Rough figures, taken from calculations and perturbed at random

compound & symmetry & system & theory & remark & result \\
\hline
wurtzite AlN & P6$_3$mc & titanium–hydrogen complex ($\mathrm{Ti_{Al}}$–$\mathrm{H_{i}}$) & approximate DFT-HSE06 & - & (2-/-) level relative to the valence band maximum 5.21 eV \\
beta-Ga$_2$O$_3$ & - & fluorine–sulfur complex ($\mathrm{F_{O}}$–$\mathrm{S_{O}}$) & approximate DFT-HSE06 & - & (+/3+) level relative to the valence band maximum 1.73 eV \\
monoclinic ZrO$_2$ & - & nitrogen–hydrogen complex ($\mathrm{N_{O}}$–$\mathrm{H_{i}}$) & approximate DFT-HSE06 & N_O–H_i(+6) may not be converged & pairing energy for $\mathrm{N_{O}}$[5+] + $\mathrm{H_{i}}$[+] ⇌ ($\mathrm{N_{O}}$–$\mathrm{H_{i}}$)[6+] (positive means attraction) -0.27 eV \\
hafnon (HfSiO$_4$) & - & vacancy–vacancy complex ($\mathrm{V_{O}}$–$\mathrm{V_{Si}}$) & approximate DFT-HSE06 & the host may rearrange around v_O–v_Si(+1); v_O–v_Si can rearrange into a lower defect & (2-/+) level relative to the valence band maximum 2.13 eV \\
ZnTe & F-43m & Cl on Te's site next to a vacancy of Zn & approximate DFT-HSE06 & - & pairing energy for $\mathrm{Cl_{Te}}$[+] + $\mathrm{V_{Zn}}$[2-] ⇌ ($\mathrm{Cl_{Te}}$–$\mathrm{V_{Zn}}$)[-] (positive means attraction) 0.95 eV \\
monoclinic HfO$_2$ & - & tantalum–vacancy pair moving on the hafnium sublattice, q = -3 & approximate DFT-r2SCAN & - & migration barrier along [0 0 1] 3.57 eV \\
α-Al$_2$O$_3$ & - & carbon–magnesium complex ($\mathrm{C_{Al}}$–$\mathrm{Mg_{Al}}$) & approximate DFT-HSE06 & C_Al–Mg_Al(-4) has rearranged away from the named sites; the host may rearrange around C_Al–Mg_Al(-4); C_Al–Mg_Al(-4) may not be converged & (4-/2-) level relative to the valence band maximum 6.75 eV \\
bixbyite In2O3 & Ia-3 & Sn on In's site next to a vacancy of In & approximate DFT-HSE06 & the host may rearrange around Sn_In–v_In(+2); the host may rearrange around Sn_In–v_In(+1) & (+/2+) level relative to the valence band maximum 0.59 eV \\